Estimated by a model fitted to DFT

| Crystal | Symmetry | System | Theory | Remark | Result |
|---|---|---|---|---|---|
| α-alumina | #167 | substitutional niobium on the aluminum site adjacent to a manganese interstitial | ML-HSE06 hybrid DFT | shallow levels aren't counted | trap level E_t − E_v (−1/−2) 7.55 eV |
| ordered Hf0.5Zr0.5O2 | #7 | substitutional magnesium on the hafnium site adjacent to a zirconium-site vacancy, ordered arrangement of the alloy atoms | ML-HSE06 hybrid DFT | - | binding energy of the complex (energy cost of separating the pair) for Fermi level at the host's own trapped hole's level 1.09 eV |
| 4H-silicon carbide | #186 | substitutional fluorine on the silicon site adjacent to substitutional tin on the silicon site | ML-estimated HSE06 hybrid DFT | shallow levels aren't counted | trap level E_t − E_v (+3/+2) 0.28 eV |
| Si (silicon) | - | substitutional gallium dopant adjacent to a substitutional molybdenum dopant | surrogate HSE06 hybrid DFT | shallow levels aren't counted | trap level E_t − E_v (+1/0) 0.96 eV |
| wurtzite GaN | P63mc | Te on N's site next to a vacancy of Ga | ML-HSE06 hybrid DFT | - | binding energy of the complex (energy cost of separating the pair) for Fermi level in the middle of the gap 4.2 eV |
| beta-gallium oxide | - | substitutional sodium on the gallium site adjacent to substitutional zinc on the gallium site | ML-predicted HSE06 hybrid DFT | - | binding energy of the complex (energy cost of separating the pair) for Na_Ga× + Zn_Ga• ⇌ (Na_Ga-Zn_Ga)• 0.93 eV |
| monoclinic HfO2 | P21/c | La on Hf's site next to interstitial Co | ML-predicted HSE06 hybrid DFT | shallow levels aren't counted | trap level E_t − E_v (−1/−2) 5.25 eV |
| 2H-molybdenum disulfide | - | substitutional arsenic on the sulfur site adjacent to substitutional selenium on the sulfur site | estimated HSE06 hybrid DFT | - | binding energy of the complex (energy cost of separating the pair) for neutral defects -0.04 eV |
| ZrO2 (zirconia) | #14 | migration of the tungsten interstitial, monoclinic, q = +3 | surrogate r2SCAN meta-GGA | - | migration barrier 2.65 eV |
| GaAs (gallium arsenide) | - | substitutional carbon on the gallium site adjacent to substitutional sodium on the gallium site | estimated HSE06 hybrid DFT | - | binding energy of the complex (energy cost of separating the pair) for C_Ga• + Na_Ga′ ⇌ (C_Ga-Na_Ga)× 1.01 eV |
| diamond (carbon) | - | substitutional chlorine dopant adjacent to a hydrogen interstitial | ML-predicted HSE06 hybrid DFT | - | binding energy of the complex (energy cost of separating the pair) for Cl_C× + H_i× ⇌ (Cl_C-H_i)× 3.66 eV |
| InGaZnO4 (IGZO) | #10 | substitutional cadmium on the gallium site adjacent to substitutional lanthanum on the indium site, ordered arrangement of the alloy atoms | ML-estimated HSE06 hybrid DFT | shallow levels aren't counted | trap depth E_c − E_t (0/−1) 2.29 eV |
| AlN (aluminum nitride) | - | substitutional tantalum on the aluminum site adjacent to a nitrogen-site vacancy | ML-estimated HSE06 hybrid DFT | - | binding energy of the complex (energy cost of separating the pair) for Fermi level in the middle of the gap 0.14 eV |
| Si2N2O | Cmc21 | Fe on Si's site next to S on N's site | surrogate HSE06 hybrid DFT | shallow levels aren't counted | trap level E_t − E_v (−1/−3) 6.33 eV |
| Ge (germanium) | - | hydrogen interstitial adjacent to a lithium interstitial | estimated HSE06 hybrid DFT | - | binding energy of the complex (energy cost of separating the pair) for Fermi level at the conduction band minimum 0.92 eV |
| alpha-quartz silica | - | substitutional arsenic on the silicon site adjacent to substitutional boron on the silicon site | ML-HSE06 hybrid DFT | shallow levels aren't counted | trap level E_t − E_v (+1/0) 0.73 eV |
| beta-silicon nitride | - | substitutional titanium on the silicon site adjacent to substitutional zirconium on the silicon site | surrogate HSE06 hybrid DFT | - | binding energy of the complex (energy cost of separating the pair) for neutral defects 0.09 eV |
| BN (boron nitride) | #194 | migration of the lanthanum interstitial, hexagonal, q = +3 | ML-predicted r2SCAN meta-GGA | - | migration barrier 0.85 eV |
| anatase titanium dioxide | #141 | substitutional aluminum on the titanium site adjacent to substitutional sodium on the titanium site | ML-predicted HSE06 hybrid DFT | - | binding energy of the complex (energy cost of separating the pair) for neutral defects 1.06 eV |
| alpha-beryllium oxide | - | substitutional hafnium on the beryllium site adjacent to substitutional nitrogen on the oxygen site | ML-predicted HSE06 hybrid DFT | shallow levels aren't counted | trap level E_t − E_v (+1/−1) 7.62 eV |
| cubic boron arsenide | #216 | substitutional tellurium on the arsenic site adjacent to substitutional tungsten on the boron site | ML-HSE06 hybrid DFT | shallow levels aren't counted | trap depth E_c − E_t (+1/0) 0.3 eV |